crystal & symmetry & system & method & isotopically pure lattice thermal conductivity [W/m-K] \\
\hline
Mg4TeSe2S & Pmn21 & at 300 K & ML-r2SCAN & 9.0 \\